Estimates, from a fitted model

At room temperature, SrAl2S4 has an ML-estimated hardness of 2.7 GPa.

At room temperature, Mn1.6Ta1.4 has an ML-estimated hardness of 2.0 GPa.

At room temperature, Si2Ru has an ML-estimated hardness of 25 GPa.